Machine-learning estimates (not simulated directly):

| Crystal | Symmetry | System | Method | Remark | Result |
|---|---|---|---|---|---|
| Ca10O(PO4)6 | P-6 | - | ML-r²SCAN | - | electron density of states mass 0.76 m_e |
| Cs2RbAsBr6 | Fm-3m | - | ML-r²SCAN+SOC | - | valence spin splitting 0.00 meV |
| CuPt₂Ni₃S₈ | R3m | - | ML-r²SCAN | - | elastic constant (C12) 79 GPa |
| Cs₃Mo₂N₅ | I4₁ | - | ML-r²SCAN | - | density 4.75 g/cm³ |
| cubic double perovskite Ba₂BiSbO₆ | - | - | ML-r²SCAN | - | total infrared intensity 10655 km/mol |
| Mg₂SbIrO₆ | R3 | - | ML-r²SCAN | - | hydrostatic bulk modulus 182 GPa |
| Zr₂SbO₂ | I4/mmm | - | ML-r²SCAN | - | elastic constant (C11) 273 GPa |
| orthorhombic Ba₂ZnBi₂(010)/cubic Ag₂O(110) junction | - | - | ML-r²SCAN+rVV10 | - | shortest distance across 2.37 Å |
| RbHoP₄O₁₂ | P1̄ | - | ML-r²SCAN | - | vibrational free energy (100 K) 92.1 meV/atom |
| amorphous Sn₀.₄₈Mg₀.₃Ga₀.₁₄Zn₀.₀₈O₁.₅₅ | - | - | ML-r²SCAN with HSE06's shift | a learned potential made the glass; this method failed a lab check | refractive index at 633 nm 1.955 |
| Ag₅W₄AsO₁₆ | P1̄ | Vac_O (q = 0) center | ML-r²SCAN | - | change of the net moment by a vacancy -0.003 μB |
| phosphoric anhydride (P₂O₅) | Fdd2 | Cl_O center, in the growth that favours it most | ML-r²SCAN with HSE06 band edges | further charges may be stable | formation energy with Fermi level at valence band top (charge 0) 2.58 eV |